At the ML-r²SCAN+rVV10 level, the P2Te3 bilayer (remark: this method failed a lab check) shows an interlayer separation energy of 0.329 J m⁻².
At the ML-r²SCAN+rVV10 level, the InGeTe3 bilayer (remark: this method failed a lab check) shows an interlayer separation energy of 0.264 J m⁻².
According to ML-r²SCAN+rVV10, the TaTe4I bilayer (remark: this method failed a lab check) has an interlayer separation energy of 0.289 J m⁻².
At the ML-r²SCAN+rVV10 level, the NbRhTe4 bilayer (remark: this method failed a lab check) shows an interlayer separation energy of 0.367 J m⁻².
According to ML-r²SCAN+rVV10, the KF(H2O)2 bilayer (remark: this method failed a lab check) has an interlayer separation energy of 0.563 J m⁻².
According to ML-r²SCAN+rVV10, bilayer NiI2 (remark: this method failed a lab check) has an interlayer separation energy of 0.228 J m⁻².
At the ML-r²SCAN+rVV10 level, bilayer CuC2Ge2O6F6 (remark: this method failed a lab check) shows an interlayer separation energy of 0.274 J m⁻².
At the ML-r²SCAN+rVV10 level, the Nb3WSe8 bilayer (remark: this method failed a lab check) shows an interlayer separation energy of 0.371 J m⁻².
According to ML-r²SCAN+rVV10, the TaRuS4 bilayer (remark: this method failed a lab check) has an interlayer separation energy of 0.364 J m⁻².
According to ML-r²SCAN+rVV10, the AlSiTe3 bilayer (remark: this method failed a lab check) has an interlayer separation energy of 0.246 J m⁻².
According to ML-r²SCAN+rVV10, the BiTi4 bilayer (remark: this method failed a lab check) has an interlayer separation energy of 0.426 J m⁻².
At the ML-r²SCAN+rVV10 level, the PtI2 bilayer (remark: this method failed a lab check) shows an interlayer separation energy of 0.313 J m⁻².
According to ML-r²SCAN+rVV10, bilayer TlSiTe3 (remark: this method failed a lab check) has an interlayer separation energy of 0.307 J m⁻².
At the ML-r²SCAN+rVV10 level, bilayer NiTe (remark: this method failed a lab check) shows an interlayer separation energy of 0.607 J m⁻².
At the ML-r²SCAN+rVV10 level, the Ga2S5 bilayer (remark: this method failed a lab check) shows an interlayer separation energy of 0.294 J m⁻².
According to ML-r²SCAN+rVV10, bilayer VO(OH) (remark: this method failed a lab check) has an interlayer separation energy of 0.787 J m⁻².